Estimates, from a fitted model

# ML-estimated band gap [eV]
Sm2Cu0.95Mn0.05O4 1.72
Fe1.91P0.0431As0.0108O3 2.24
Li$_{10}$EuSiGe$_{2}$S$_{12}$ 2.42
CoGeS$_{0.1}$O$_{2.9}$ 3.15
Cu$_{0.3}$In$_{0.7}$Cr$_{2}$Se$_{4}$ 0.95
RbTi$_{0.33}$W$_{1.67}$O$_{6}$ [#227] 3.32
SrMn$_{1.92}$Rh$_{0.08}$As$_{2}$ 0.88
InFeS 0.62
Rb$_{3}$GdI$_{6}$ 3.43
Cu$_{0.96}$Cd$_{0.04}$InTe$_{2}$ 1.01
Gd$_{4}$TiSe$_{3.23}$S$_{0.77}$O$_{4}$ 0.51
Sr2Pd0.95Pt0.05O3 1.47
RbHfAgSe$_{3}$ 1.37
Rb$_{2}$MgGeS$_{4}$ 3.48
Zr$_{0.2}$Hf$_{0.8}$S$_{2}$ 1.75
Bi$_{0.2}$Nb$_{1.8}$O$_{5}$ 3.18
PbH$_{0.04}$I$_{1.96}$ 2.51
H$_{7.84}$K$_{0.16}$C$_{6}$O$_{3}$ 4.46
PdCr2O4 1.88
Lu$_{0.7}$Er$_{0.3}$VO$_{4}$ 3.65
CoI1.3Cl0.7 3.38
Al$_{0.82}$Ga$_{0.18}$N 5.37
CaPrAsO 1.79
SrGa2Se4 2.93
Ba2Cu2HfTe4.3Se0.7 0.79
Tl$_{2}$Hg$_{3}$S$_{0.6}$Te$_{3.4}$ 0.83
Cs$_{2}$(N$_{3}$)I 4.75
Rb$_{0.95}$Cs$_{0.05}$SmGeSe$_{4}$ 2.23
NaInGeS$_{4}$ 2.98
Sn$_{0.8}$Ti$_{0.2}$S$_{3}$ 1.78
RbGaO$_{2}$ 4.88
Zn$_{0.96}$Ba$_{0.04}$Al$_{2}$Se$_{4}$ 3.45